# Predictions of a model fitted to DFT for materials that may not exist (not calculations)

Calculations on Sc4ZnGaSn2 in C2/c with ML-r2SCAN (remark: probably metallic, and in good metals electrons carry most of the heat) yield a lower limit of lattice thermal conductivity of 0.74 W/m·K.

With ML-r2SCAN shifted to the HSE06 gap, we obtain for YTaS4 in I4_1/acd a long-wavelength refractive-index anisotropy of 0.06.

With ML-r2SCAN+rVV10, we obtain for BaCuSi in Cmcm a reflectance at a wavelength of 550 nm of 40 %.

With ML-r2SCAN+rVV10, we obtain for Hf7Ni2Te5 in Pc a reflectance at a wavelength of 450 nm of 38 %.